compound; space group; system; method; remark; result
orthorhombic Mg2SSe2Zn; Cmc21; Sr(Mg) defect, in the growth that favours it most; ML-r2SCAN with HSE06 band edges; further charges may be stable; formation energy with Fermi level in mid gap 1.0 eV
orthorhombic Cu2S4TaTl; Ama2; W(Ta) defect; an ML model of the study of a defect (r2SCAN, against HSE06's band edges, with one trapped carrier's self-interaction removed); further charges may be stable; defect's formation energy in mid-gap, under the growth that favours it 0.9 eV
BeSi3As2; I-4m2; Ga on Be's site, in the growth that favours it most; ML-r2SCAN with HSE06 band edges; further charges may be stable; formation energy with Fermi level in mid gap 0.2 eV
monoclinic O5SiY2; P21/c; v(Si) defect, in the growth that favours it most; ML-r2SCAN with HSE06 band edges; further charges may be stable; formation energy with Fermi level in mid gap 2.7 eV
trigonal Ba3Hf2NpO9; P-3m1; v(Hf) defect, in the growth that favours it most; ML-r2SCAN with HSE06 band edges; further charges may be stable; formation energy with Fermi level in mid gap 1.5 eV
BeP2; C2/c; C on P's site; an ML model of the study of a defect (r2SCAN, against HSE06's band edges); further charges may be stable; defect's formation energy in mid-gap, under the growth that favours it 1.7 eV
tetragonal HgIn4P4S; I-4; Ga(P) defect, in the growth that favours it most; ML-r2SCAN+rVV10 with HSE06 band edges; further charges may be stable; formation energy with Fermi level in mid gap 2.3 eV
Rb2MgSiAs2S7; P-1; S vacancy, in the growth that favours it most; ML-r2SCAN+rVV10 with HSE06 band edges; further charges may be stable; formation energy with Fermi level in mid gap 1.3 eV
cubic Ga3InP4; P-43m; O(P) defect; an ML model of the study of a defect (r2SCAN, against HSE06's band edges); further charges may be stable; defect's formation energy in mid-gap, under the growth that favours it 2.1 eV
rhombohedral BiSbTe3; R3m; C(i) defect; an ML model of the study of a defect (r2SCAN+rVV10, against HSE06's band edges); further charges may be stable; defect's formation energy in mid-gap, under the growth that favours it 3.8 eV
BaTiF6; R-3m; F vacancy, in the growth that favours it most; ML-r2SCAN+rVV10 with HSE06 band edges; further charges may be stable; formation energy with Fermi level in mid gap -1.5 eV
tetragonal CdP4Si2Zn; I-4; Cl(i) defect; an ML model of the study of a defect (r2SCAN, against HSE06's band edges); further charges may be stable; defect's formation energy in mid-gap, under the growth that favours it 3.7 eV
tetragonal AgGaMg2Te4; I-42m; Cu(i) defect; an ML model of the study of a defect (r2SCAN+rVV10, against HSE06's band edges, with one trapped carrier's self-interaction removed); further charges may be stable; defect's formation energy in mid-gap, under the growth that favours it 1.1 eV
Ba6TeS5; C2/m; Li on Ba's site, in the growth that favours it most; ML-r2SCAN+rVV10 with HSE06 band edges; further charges may be stable; formation energy with Fermi level in mid gap 0.7 eV
C; Fd-3m; Mn on C's site; an ML model of the study of a defect (r2SCAN, against HSE06's band edges); further charges may be stable; defect's formation energy in mid-gap, under the growth that favours it 7.3 eV
Cd2ZnS3; Imm2; F on S's site; an ML model of the study of a defect (r2SCAN, against HSE06's band edges, with one trapped carrier's self-interaction removed); further charges may be stable; defect's formation energy in mid-gap, under the growth that favours it 0.5 eV
ZnIn2O4; Fd-3m; Ca on In's site, in the growth that favours it most; ML-r2SCAN with HSE06 band edges; further charges may be stable; formation energy with Fermi level in mid gap 1.6 eV
trigonal Nb2O9Sr4; P-3c1; Br(i) defect; an ML model of the study of a defect (r2SCAN, against HSE06's band edges); further charges may be stable; defect's formation energy in mid-gap, under the growth that favours it 2.6 eV
orthorhombic AgCs2S4V; Fddd; F(S) defect; an ML model of the study of a defect (r2SCAN, against HSE06's band edges, with one trapped carrier's self-interaction removed); further charges may be stable; defect's formation energy in mid-gap, under the growth that favours it 1.3 eV
tetragonal La2O5Pd2; P42/m; N(O) defect, in the growth that favours it most; ML-r2SCAN with HSE06 band edges; further charges may be stable; formation energy with Fermi level in mid gap 3.0 eV
monoclinic CdGeIn2Li4S6Te2; P2; F(Te) defect; an ML model of the study of a defect (r2SCAN, against HSE06's band edges); further charges may be stable; defect's formation energy in mid-gap, under the growth that favours it 1.5 eV
monoclinic Ag3S2SbTe2; C2; N(Te) defect, in the growth that favours it most; ML-r2SCAN+rVV10 with HSE06 band edges; further charges may be stable; formation energy with Fermi level in mid gap 3.8 eV
orthorhombic As4CdHgSi2; P2221; Cd(Si) defect, in the growth that favours it most; ML-r2SCAN with HSE06 band edges; further charges may be stable; formation energy with Fermi level in mid gap 1.2 eV
Ca3LaSb3; Cmce; Mn on Ca's site, in the growth that favours it most; ML-r2SCAN+rVV10 with HSE06 band edges; further charges may be stable; formation energy with Fermi level in mid gap 0.7 eV
orthorhombic GeSe4Sn2; Pnma; Ge(Sn) defect, in the growth that favours it most; ML-r2SCAN with HSE06 band edges; further charges may be stable; formation energy with Fermi level in mid gap 0.1 eV
monoclinic BaC2MgO6; P21/m; v(O) defect, in the growth that favours it most; ML-r2SCAN with HSE06 band edges; further charges may be stable; formation energy with Fermi level in mid gap 2.3 eV
cubic CaO; Fm-3m; Zn(i) defect; an ML model of the study of a defect (r2SCAN, against HSE06's band edges, with one trapped carrier's self-interaction removed); further charges may be stable; defect's formation energy in mid-gap, under the growth that favours it 4.1 eV
Ga4AsP3; P-43m; interstitial H, in the growth that favours it most; ML-r2SCAN with HSE06 band edges; further charges may be stable; formation energy with Fermi level in mid gap 2.2 eV
Ni5ZnO6; C2/m; Ni vacancy, in the growth that favours it most; ML-r2SCAN with HSE06 band edges; further charges may be stable; formation energy with Fermi level in mid gap 0.4 eV
trigonal CdMgSe2; P3m1; N(Se) defect, in the growth that favours it most; ML-r2SCAN+rVV10 with HSE06 band edges; further charges may be stable; formation energy with Fermi level in mid gap 2.2 eV
monoclinic C18H14Te; C2/c; v(C) defect, in the growth that favours it most; ML-r2SCAN with HSE06 band edges; further charges may be stable; formation energy with Fermi level in mid gap 0.7 eV
rhombohedral AsHgSeY; R3m; v(Hg) defect, in the growth that favours it most; ML-r2SCAN+rVV10 with HSE06 band edges; further charges may be stable; formation energy with Fermi level in mid gap 1.1 eV